Surrogate-model predictions

crystal	functional	work of separation (WoS) [J/m2]
Ag3Sn(001) (Pmmn) grown on Co(110) (Fm-3m)	ML-predicted r²SCAN+rVV10	2.7
Sc2C(01-11) (P-3m1) grown on VN(100) (Fm-3m)	ML-predicted r²SCAN+rVV10	2.4
RuAl(100) (Pm-3m) grown on Pd(100) (Fm-3m)	ML-predicted r²SCAN+rVV10	4.46
NiSb(10-10) (P6_3/mmc) grown on ScSe(100) (Fm-3m)	ML-predicted r²SCAN+rVV10	1.17